ML-DFT (r2SCAN) gives PdIn3Sn (space group C2/m, No. 12) a formation energy from the elements of -0.18 eV atom⁻¹.

ML-hybrid DFT (HSE06) predicts that BaLa2Sc2O7 (space group P42/mnm) has a formation energy from the elements of -3.53 eV atom⁻¹.